Output of a DFT surrogate

- a-Se43Ge31Si16Te10: ML-r²SCAN+D3 (remark: a learned potential made the glass) energy of formation -0.13 eV atom⁻¹
- NiZrHf2 (P4/mmm, No. 123): ML-DFT-r2SCAN plasma energy 3.96 eV